Estimates, from a fitted model

For each compound: ML-estimated static dielectric constant; ML-estimated incompressibility [GPa]; ML-estimated bandgap [electron volts]; ML-estimated Debye θ [kelvin]; ML-estimated electronic dielectric constant
Bi0.44Y0.56VO4 = 23 120 2.6 377 4.79
MoNiSO6 = 8 53 2.8 362 3.80
LiFe3H2N9 = 10 48.2 2.1 400 5.7
HgI0.85Cl0.15 = 16 16.5 2.3 98.2 6.1
Mg0.45Zn0.55O = 7.6 132 4.3 516 3.16
Ba0.12Eu0.88O = 26 100 1.2 331 6.9
EuI3 (europium(III) iodide) = 8.0 17.0 1.7 116 5.5
K4B2O5 = 6.6 38.8 5.2 328 2.28
Na2NiSbO4 = 10 95 2.7 451 3.44
CdBr = 13 21.2 2.7 138 4.70
Bi0.3Y0.7PO4 = 13 92 4.7 435 3.30
KClCN = 5.6 14.0 5.4 191 2.43
Nd0.2La1.8MnCoO6 = 19 154 1.2 399 5.7
CaTl4O7 = 18 139 2.0 276 6.1
HfPdSe3 = 18 39.7 0.9 191 11.5
MnAg2O3 = 13 109 1.2 270 7.8
SrHf0.65Ti0.35O3 = 52 158 3.7 484 4.37
H2CoSb2O7 = 11 122 2.6 468 3.56
C2 RbAuCl4O12 = 5.2 15.3 3.2 193 2.94
MgP2H4O4 (#92) = 4.7 25.3 6.9 381 2.43
LuTiNbO6 = 24 162 3.6 464 4.86
NiSbO3 = 14 137 2.4 450 4.99
Ce0.33La0.67O1.885 = 22 140 3.2 406 4.60
NdYO3 = 22 149 5.4 445 4.12
Sr2SiB5H5O14 = 6.9 61 6.7 508 2.62
Cr2N2O11 = 6.0 17.8 2.3 275 3.52
Ba2SrVO6 = 15 69 3.0 311 3.66
Ti0.1Ge0.9O2 = 13 107 4.3 519 3.49
YSiTaO6 = 18 151 4.7 504 3.80
Y2.99Nd0.01Ga5O12 (#230) = 12 176 5.0 584 3.63
TbTiNbO6 = 28 151 3.5 481 4.86
Ca0.793Ti0.63Co0.205O3.37 = 14 97 2.4 436 3.99